1. monoclinic Ce2AlVO6 (P21/c): ML-r2SCAN+U mean electron mass 6.4 m_e
2. tetragonal MgCoGdO4 (P4122): ML-r2SCAN+U mean electron mass 2.61 m_e
3. CsAgF6 (R-3): ML-r2SCAN mean electron mass 13.5 m_e
4. monoclinic C11H8HgI3N3O (C2/m): ML-r2SCAN+rVV10 mean electron mass 3.2 m_e